Formula & Space group & System & Theory & Surface energy per unit area [J m-2] \\
\hline
NbCuAl (131) & Amm2 & - & ML-r²SCAN & 2.25 \\
Ca7La4Ge6 & C2/m & (001) surface & ML-r²SCAN & 0.70 \\
Sc$_{6}$Fe$_{2}$Co (011) & Immm & - & ML-r²SCAN & 1.41 \\
Y$_{2}$Pt$_{4}$InGe$_{3}$ (001) & P$\bar{4}$m2 & - & ML-r²SCAN & 1.25 \\
Ag2CdSiS4 & Pc & (100) surface & ML-r²SCAN & 0.29 \\
ScMgCo$_{2}$Ga$_{2}$ (10$\bar{1}$0) & P$\bar{3}$m1 & - & ML-r²SCAN & 1.61 \\
RaAc$_{5}$Sb$_{2}$Te$_{4}$ (101) & P4/mmm & - & ML-r²SCAN+rVV10 & 0.70 \\
Mg$_{15}$MnCd$_{8}$Te$_{8}$Se$_{16}$ (11$\bar{1}$) & P1 & - & ML-r²SCAN & 0.42 \\